crystal; theory; remark; result
wurtzite-stannite Cu2CdSiS4(010)/orthorhombic SiS2(010) interface; ML-r2SCAN+rVV10 with HSE06 band edges; -; valence band lineup (Cu2CdSiS4 measured from SiS2) 1.29 eV
P-31m BaSb2O6(11-20) on P63/mmc MoSe2(0001); ML-r2SCAN+rVV10 with HSE06 band edges; -; valence band lineup (BaSb2O6 measured from MoSe2) -3.07 eV
F-43m InSb(111)A on R-3m RbNdSe2(10-14); ML-r2SCAN+rVV10 with HSE06 band edges; 4f levels left out; valence band lineup (InSb measured from RbNdSe2) 1.62 eV
P63/m Ba4Ta2O9(0001) on I-42d AgInS2(103); ML-r2SCAN+rVV10 with HSE06 band edges; -; valence band lineup (Ba4Ta2O9 measured from AgInS2) -1.14 eV
cubic TlBr(110)/tetragonal Ba2CaWO6(112) interface; ML-r2SCAN+rVV10 with HSE06 band edges; -; valence band lineup (TlBr measured from Ba2CaWO6) 1.36 eV
tetragonal AgAlS2(101)/cubic BaSnO3(110) interface; ML-r2SCAN+rVV10 with HSE06 band edges; -; valence band lineup (AgAlS2 measured from BaSnO3) 2.06 eV
orthorhombic Bi2MoO6(110)/palmierite-type Ba3V2O8(01-12) interface; ML-r2SCAN+rVV10 with HSE06 band edges; -; valence band lineup (Bi2MoO6 measured from Ba3V2O8) 0.59 eV
rhombohedral KLuS2(10-14)/hexagonal CaO(0001)B interface, coincidence cell 2; ML-r2SCAN+rVV10 with HSE06 band edges; -; valence band lineup (KLuS2 measured from CaO) 1.03 eV
tetragonal Ag2BaGeS4(100)/cubic GaP(111)B interface; ML-r2SCAN+rVV10 with HSE06 band edges; -; valence band lineup (Ag2BaGeS4 measured from GaP) 0.17 eV
hexagonal NaO(10-10)/rhombohedral BaSnF6(11-20) interface; ML-r2SCAN+rVV10 with HSE06 band edges; -; valence band lineup (NaO measured from BaSnF6) 5.04 eV
cubic RuSi(100)/t-HfO2(101) interface; ML-r2SCAN+rVV10 with HSE06 band edges; -; valence band lineup (RuSi measured from HfO2) 3.59 eV
rhombohedral RbHoSe2(0001)/rhombohedral FeBO3(0001) interface; ML-r2SCAN+rVV10 with HSE06 band edges; 4f levels left out; valence band lineup (RbHoSe2 measured from FeBO3) 2.64 eV